# ML estimates

Li2AuCoO4 [I-42m, No. 121] by ML-r2SCAN+U -> electron density of states mass 3.5 m_e
PrRh2Al3 [P6/mmm] by ML-r2SCAN meta-GGA -> unscreened plasma energy of free electrons 4.56 eV